Rough figures, taken from calculations and perturbed at random

At the approximate HSE06 hybrid DFT level, a tungsten–tin defect pair (W_In–Sn_In) in bixbyite In2O3 shows a binding energy for neutral pair from neutral constituents (positive = bound) of -0.61 eV. At the approximate HSE06 hybrid DFT level, a magnesium–indium defect pair (Mg_Hf–In_Hf) in monoclinic HfO2 (space group P21/c) shows a binding energy for (In_Hf–Mg_Hf)′′′ formed from In_Hf′ + Mg_Hf′′ (positive = bound) of -0.11 eV. According to approximate HSE06 hybrid DFT, a lithium–beryllium defect pair (Li_i–Be_Ga) in wurtzite GaN has a binding energy for n-type limit, EF = Ec (positive = bound) of 1.12 eV. According to approximate HSE06 hybrid DFT, a hydrogen–magnesium defect pair (H_i–Mg_Al) in theta-Al2O3 has a binding energy for (Mg_Al–H_i)× formed from Mg_Al′ + H_i• (positive = bound) of 0.81 eV. According to approximate HSE06 hybrid DFT, an yttrium–carbon defect pair (Y_Al–C_N) in w-AlN has a binding energy for EF = Ev + Eg/2 (positive = bound) of -0.27 eV. According to approximate HSE06 hybrid DFT, a hydrogen–fluorine defect pair (H_i–F_i) in low quartz (O2Si) (remark: F_i can rearrange into a lower defect) has a binding energy for (F_i–H_i)× formed from F_i′ + H_i• (positive = bound) of 2.69 eV. According to approximate HSE06 hybrid DFT, a vacancy–tellurium defect pair (V_Ga–Te_As) in CuAu-type As2GaIn (an ordered alloy) (remark: v_Ga can rearrange into a lower defect) has a binding energy for (Te_As–V_Ga)′′ formed from Te_As• + V_Ga′′′ (positive = bound) of 1.21 eV. According to approximate HSE06 hybrid DFT, a tin–silver defect pair (Sn_Zn–Ag_Zn) in zincite (OZn) has a binding energy for (Ag_Zn–Sn_Zn)•• formed from Ag_Zn× + Sn_Zn•• (positive = bound) of 0.18 eV. According to approximate HSE06 hybrid DFT, a vacancy–nitrogen defect pair (V_C–N_C) in zincblende CSi has a binding energy for n-type limit, EF = Ec (positive = bound) of 0.61 eV. According to approximate HSE06 hybrid DFT, a vacancy–phosphorus defect pair (V_S–P_S) in 2H-MoS2 (space group P63/mmc) (remark: P_S–v_S(-3) has its parts in two layers) has a binding energy for (P_S–V_S)′′′ formed from P_S′ + V_S′′ (positive = bound) of 0.04 eV. According to approximate HSE06 hybrid DFT, a zinc–silicon defect pair (Zn_Ga–Si_Ga) in GaInO4Zn (space group P2/m) (an ordered alloy) has a binding energy for (Si_Ga–Zn_Ga)× formed from Si_Ga• + Zn_Ga′ (positive = bound) of 0.39 eV. At the approximate HSE06 hybrid DFT level, an antimony–nitrogen defect pair (Sb_Sn–N_O) in cassiterite (O2Sn) shows a binding energy for (N_O–Sb_Sn)× formed from N_O′ + Sb_Sn• (positive = bound) of 0.91 eV. At the approximate HSE06 hybrid DFT level, a scandium–boron defect pair (Sc_Mg–B_Mg) in periclase (MgO) shows a binding energy for (B_Mg–Sc_Mg)× formed from B_Mg′ + Sc_Mg• (positive = bound) of 1.07 eV. At the approximate HSE06 hybrid DFT level, a zinc–arsenic defect pair (Zn_Si–As_Si) in diamond cubic Si (space group Fd-3m) shows a binding energy for (As_Si–Zn_Si)• formed from As_Si• + Zn_Si× (positive = bound) of 0.57 eV. At the approximate HSE06 hybrid DFT level, a fluorine–fluorine defect pair (F_O–F_O) in cubic O3Sc2 shows a binding energy for (F_O–F_O)•• formed from F_O• + F_O• (positive = bound) of -0.09 eV. According to approximate HSE06 hybrid DFT, an oxygen–vacancy defect pair (O_i–V_Si) in beta-N4Si3 (remark: v_Si–O_i can rearrange into a lower defect; v_Si can rearrange into a lower defect) has a binding energy for (V_Si–O_i)′′′ formed from V_Si′′ + O_i′ (positive = bound) of 0.83 eV.